Surrogate-model predictions

Q: What does ML-predicted r2SCAN+rVV10 give for P-31m Ta2N(11-2-1) on P-3m1 CaMg2Sb2(10-11) (remark: this method failed a lab check: work of separation)?
A: The work of separation is 1.4 J/m².